Machine-learning estimates, not calculations

Calculations on S occupying one N site with the N vacancy as its nearest neighbour in wurtzite GaN (P63mc) with surrogate HSE06 (remark: shallow levels aren't counted) yield a thermodynamic +2/+1 level above the valence band of 2.43 eV.